Surrogate-model predictions

When cubic Rh(100) on tetragonal Pd4Se(110) is calculated with estimated r²SCAN+rVV10, the work of separation W_sep is 3.82 J/m2.

We ran estimated r²SCAN+rVV10 on cubic HoHg(110) on hexagonal Tc(10-10) and found that its work of separation W_sep is 3.35 J/m2.

We ran estimated r²SCAN+rVV10 on cubic ZrIr3(100) on hexagonal NiSb(10-11) and found that its work of separation W_sep is 4 J/m2.

We ran estimated r²SCAN+rVV10 on cubic Cu(111) on tetragonal CoPt(001) and found that its work of separation W_sep is 3.71 J/m2.

We ran estimated r²SCAN+rVV10 on Pm-3m PrCd(111) on C2/m TaTe2(20-1) and found that its work of separation W_sep is 1.39 J/m2.

When cubic Al(100) on cubic CuI(100) is calculated with estimated r²SCAN+rVV10 (remark: this method failed a lab check: work of separation), the work of separation W_sep is 0.79 J/m2.

We ran estimated r²SCAN+rVV10 on monoclinic Cu2SiS3(010) on cubic InP(110) and found that its work of separation W_sep is 0.57 J/m2.

We ran estimated r²SCAN+rVV10 on cubic Ag(110) on cubic Ge(110) (remark: this method failed a lab check: work of separation) and found that its work of separation W_sep is 1.64 J/m2.

We ran estimated r²SCAN+rVV10 on cubic ThSe(100) on cubic YbHg(100) and found that its work of separation W_sep is 1.2 J/m2.

We ran estimated r²SCAN+rVV10 on cubic NdCd(110) on tetragonal TiAl(110) and found that its work of separation W_sep is 2.24 J/m2.

When Pm-3m HfIr3(100) on P4mm BaTiO3(110) is calculated with estimated r²SCAN+rVV10 (remark: this method failed a lab check: work of separation), the work of separation W_sep is 2.03 J/m2.

When cubic FeRh(110) on tetragonal CdGeAs2(101) is calculated with estimated r²SCAN+rVV10 (remark: this method failed a lab check: work of separation), the work of separation W_sep is 1.68 J/m2.

We ran estimated r²SCAN+rVV10 on I41/amd Mo2N(100) on P63/mmc PtSn(10-11) and found that its work of separation W_sep is 2.89 J/m2.

When orthorhombic LaOS(111) on cubic AgBr(110) is calculated with estimated r²SCAN+rVV10, the work of separation W_sep is 0.69 J/m2.

We ran estimated r²SCAN+rVV10 on cubic Fe(100) on orthorhombic Sb2Se3(100) (remark: this method failed a lab check: work of separation) and found that its work of separation W_sep is 1.96 J/m2.

We ran estimated r²SCAN+rVV10 on orthorhombic Ni2Ge(001) on cubic VTc(110) and found that its work of separation W_sep is 4.6 J/m2.

When Bi(0001) on Al2O3(11−20) (corundum structure) is calculated with estimated r²SCAN+rVV10 (remark: this method failed a lab check: a work of adhesion's change between two substrates), the work of separation W_sep is 0.37 J/m2.

When cubic HoTe(100) on cubic Pb(111) is calculated with estimated r²SCAN+rVV10, the work of separation W_sep is 0.82 J/m2.

When the OsO2(110)/Ir(001) interface is calculated with estimated r²SCAN+rVV10 (remark: this method has passed no lab check, and failed one on pairs that react), the work of separation W_sep is 2.74 J/m2.

When tetragonal Nb5Te4(100) on hexagonal Ru(10-11) is calculated with estimated r²SCAN+rVV10, the work of separation W_sep is 2.18 J/m2.

When Pnma NiSi(111) on P6/mmm TiB2(0001) is calculated with estimated r²SCAN+rVV10, the work of separation W_sep is 5.05 J/m2.

We ran estimated r²SCAN+rVV10 on hexagonal WC(10-10) on hexagonal Si3N4(10-10) (remark: this method failed a lab check: work of separation) and found that its work of separation W_sep is 2.59 J/m2.

We ran estimated r²SCAN+rVV10 on hexagonal NbAu2(11-20) on cubic Pd3Sn(100) and found that its work of separation W_sep is 3.68 J/m2.

When cubic Ca(111) on cubic LaRh2(111) is calculated with estimated r²SCAN+rVV10, the work of separation W_sep is 1.79 J/m2.

When cubic CsPbBr3(100) on rhombohedral CuCrO2(1-102) is calculated with estimated r²SCAN+rVV10, the work of separation W_sep is 0.68 J/m2.

We ran estimated r²SCAN+rVV10 on TiSi2(001) [Fddd] on tetragonal TaO2(100) and found that its work of separation W_sep is 1.93 J/m2.

We ran estimated r²SCAN+rVV10 on cubic ZrC(100) on cubic NdS(100) and found that its work of separation W_sep is 1.21 J/m2.

When cubic HoTl(110) on hexagonal Zr2InN(10-10) is calculated with estimated r²SCAN+rVV10, the work of separation W_sep is 1.64 J/m2.

We ran estimated r²SCAN+rVV10 on cubic PdAs2(100) on rhombohedral PtCoO2(0001) and found that its work of separation W_sep is 4.01 J/m2.

When P4/mmm FePt(001) on I-42m V3S(110) is calculated with estimated r²SCAN+rVV10, the work of separation W_sep is 3.99 J/m2.

We ran estimated r²SCAN+rVV10 on P63/mmc BN(0001) on I4/mmm Ba2PbO4(001) and found that its work of separation W_sep is 0.4 J/m2.

When the HfN(110)/Ba(110) interface is calculated with estimated r²SCAN+rVV10 (remark: this method has passed no lab check, and failed one on pairs that react), the work of separation W_sep is 2.14 J/m2.